Surrogate-model predictions

At the ML-estimated HSE06 hybrid DFT level, the complex formed by a Cu substitutional on Hf and a B substitutional on Si in hafnon (HfSiO4) (remark: shallow levels aren't counted) shows a (-1/-2) CTL above the VBM of 1.91 eV.